Estimates from a network trained on simulations for known or invented materials (not calculations).

HgGa2Se4 [I-4] was studied in ML-r2SCANh, where its electronic dielectric constant equals 7.1.